Values estimated by a neural network for real and hypothetical materials (not first-principles results)

compound, theory, specific mass [g/cc]
glassy Sb17Se62S21, an ML model of a learned potential, 4.26
amorphous As68Sr23Mg9 oxynitride with 14% N, an ML model of a learned potential, 4.06